ML-HSE predicts that the (110) surface of monoclinic Cs2KSi3 (space group C2/c) (from the bulk band edges) has an E_vac − E_VBM of 2.37 eV. ML-r²SCAN with HSE06 band edges predicts that Mn_Mg in cubic Ba2MgWO6 (space group Fm-3m) (growth conditions giving the lowest defect formation energy) (remark: further charges may be stable) has a formation energy for EF in the middle of the band gap of -1.00 eV. ML-r²SCAN+D3 predicts that amorphous Sb16Ge19As57S8 (remark: a learned potential made the glass) has an estimated gap without tail states of 1.20 eV. ML-r²SCAN+U gives the (001) surface of orthorhombic Na3InO3 (space group Pnma) a surface formation energy of 0.65 J/m2. ML-r²SCAN gives LiPd4Au4 (space group I4/mmm) an elastic shear modulus of 41.1 GPa. ML-r²SCAN+rVV10 gives glassy germanium-antimony-tellurium (28 at.% Ge, 6 at.% Sb and 66 at.% Te) (remark: a learned potential made the glass) a Young's modulus E of 22.0 GPa. ML-r²SCAN gives monoclinic Mg7Zr2Ta6As9Pt2Rh9 (space group Cm) an electron band mass of 0.65 m_0. ML-r²SCAN gives an isolated Zn impurity in tetragonal Sn (space group I4_1/amd) an E_sol relative to the pure solute element of 0.35 eV. ML-HSE gives Cu4HSiS6 (space group Pc) an estimated band gap of 0.00 eV. ML-HSE gives Cu2FeGeO4 (space group Fmm2) an estimated band gap of 1.63 eV. ML-HSE gives monoclinic Gd2GaBO6 (space group P2_1/c) a high-frequency dielectric constant ε∞ of 3.97. ML-r²SCAN predicts that the (11-2) surface of monoclinic PrPt8As2 (space group C2/m) has a vacuum work function of 4.82 eV. ML-r²SCAN+rVV10 predicts that orthorhombic Na2PbCl4 (space group Cmmm) has a heat of formation of -1.80 eV atom⁻¹. ML-r²SCAN predicts that monoclinic ZrNF (space group P2_1/c) has an isotopically pure average lattice thermal conductivity at 300 K (r2SCAN, BTE) of 6.6 W m⁻¹ K⁻¹. ML-r²SCAN predicts that the (211) surface of cubic Cr3Mo10Ir3 (space group Pm-3m) has a vacuum work function of 4.32 eV. ML-r²SCAN+rVV10 with HSE06 band edges gives PbFCl-type NdSF(001) on a tetragonal Ba2OTe(001) substrate (remark: 4f levels left out) a valence-band edge of NdSF above that of Ba2OTe of -1.72 eV.